Learned estimates of DFT results for real and hypothetical materials:

- Ir2Sn3Ge (space group #166): ML-DFT-r2SCAN formation energy -0.20 eV/atom